AuK<sub>2</sub>S<sub>4</sub>Ta (Fddd, orthorhombic), calculated at 300 K
functional: ML-r2SCAN+rVV10
monoisotopic lattice thermal conductivity: 0.51 W m⁻¹ K⁻¹

GeSSe (P-3m1, trigonal)
functional: ML-r2SCAN+rVV10
average lattice thermal conductivity κ<sub>L</sub> at 300 K without isotope scattering (Boltzmann transport equation, r2SCAN): 8.6 W m⁻¹ K⁻¹

Cs<sub>2</sub>O<sub>3</sub>Se (P-3m1, trigonal)
functional: ML-r2SCAN meta-GGA
average lattice thermal conductivity κ<sub>L</sub> at 300 K without isotope scattering (Boltzmann transport equation, r2SCAN): 0.72 W m⁻¹ K⁻¹

Sr(VO)2(AsO4)2 (Fdd2), at 300 K
functional: ML-r2SCAN+U
monoisotopic lattice thermal conductivity: 3.5 W m⁻¹ K⁻¹

Ba<sub>3</sub>S<sub>4</sub>Sn (R3m, rhombohedral)
functional: ML-r2SCAN meta-GGA
average lattice thermal conductivity κ<sub>L</sub> at 300 K without isotope scattering (Boltzmann transport equation, r2SCAN): 1.50 W m⁻¹ K⁻¹

Ba<sub>2</sub>Li<sub>2</sub>Se<sub>3</sub> (C2/m, monoclinic)
functional: ML-r2SCAN+rVV10
average lattice thermal conductivity κ<sub>L</sub> at 300 K without isotope scattering (Boltzmann transport equation, r2SCAN): 2.24 W m⁻¹ K⁻¹

Ge<sub>2</sub>Nd<sub>2</sub>O<sub>7</sub> (P4<sub>1</sub>2<sub>1</sub>2, tetragonal), temperature: 300
functional: ML-r2SCAN meta-GGA
average lattice thermal conductivity κ<sub>L</sub> at 300 K without isotope scattering (Boltzmann transport equation, r2SCAN): 3.12 W m⁻¹ K⁻¹

monoclinic C3H7ClOSn (C2)
functional: ML-r2SCAN meta-GGA
average lattice thermal conductivity κ<sub>L</sub> at 300 K without isotope scattering (Boltzmann transport equation, r2SCAN): 0.99 W m⁻¹ K⁻¹